None of the values below was calculated or measured; each is a machine-learned estimate of what the named method would yield. Some random noise has been added.

Within surrogate r2SCAN, the dopant segregation energy for the W (bcc)/SiGe(001) heterointerface hosting substitutional Te on the Si site (remark: an idealized interface) comes to -1.31 eV.
The surrogate r2SCAN functional places the bulk-to-interface segregation energy for an interstitial H atom at the interface of SiGe(001) with an overlayer of Cr (remark: an idealized interface) at about -1.83 eV.
For the bulk-to-interface segregation energy of Te on the Si sublattice at the interface of Si(110) with an overlayer of TaB2 (AlB2 type) (remark: an idealized interface), surrogate r2SCAN yields -2.9 eV.
Property: best-site segregation energy; system: an interstitial Cl atom where amorphous Ga2O3 meets Si(001) (remark: an idealized interface; a learned potential made the glass); surrogate r2SCAN value: -2.88 eV.
The value we adopt for the surrogate r2SCAN interfacial segregation energy of an extra C atom between lattice sites placed at the IrSn-on-Ge(001) interface (remark: an idealized interface) is -2.3 eV.
In the surrogate r2SCAN description of one Be atom in place of a host Si atom sitting between the Mg film and the Si(111) surface (remark: an idealized interface), the minimum segregation energy (interface minus semiconductor interior, at the most favourable site) is -1.0 eV.
With the surrogate r2SCAN functional, the minimum segregation energy (interface minus semiconductor interior, at the most favourable site) for Zn at an interstitial site at an interface site in the NiSi2 (fluorite type)/Ge(001) stack (remark: an idealized interface) works out to -2.57 eV.
The short answer is that the surrogate r2SCAN bulk-to-interface transfer energy (dopant energy at the best interface site minus that in the semiconductor) for interstitial H at the interface between Na and Ge(111) (remark: an idealized interface) is -1.57 eV.
Turning to an interstitial F atom at the Er/Si(001) interface (remark: an idealized interface), the surrogate r2SCAN interfacial dopant segregation energy amounts to -4.6 eV.
